barium hexafluorostannate in R3̄, #148, K(Ba); ML-HSE06 (remark: further charges may be stable); ε(0/−) − E_v 1.05 eV